# Learned estimates of DFT results for known or invented materials (not calculations)

We ran ML-r²SCAN with HSE06 band edges on the Si_{Al} defect in hexagonal Al5 C3 N1 [No. 194] (Δμ at the growth limit of lowest defect ΔHf) (remark: further charges may be stable) and found that its defect formation energy at mid-gap is -0.33 eV. When triclinic Ba5 Ge1 O10 Te1 [No. 1] is calculated with ML-r²SCANh (remark: without LO-TO splitting), the highest Γ-point phonon frequency is 780 cm-1. We ran ML-r²SCAN+rVV10 on bilayer AcPS4 (remark: this method failed a lab check) and found that its energy per unit area required to separate the layers is 0.248 J/m². We ran ML-r2SCAN on a (100) slab of orthorhombic Nb1 Ru3 Ta2 [No. 51] and found that its surface energy per unit area is 2.37 J/m².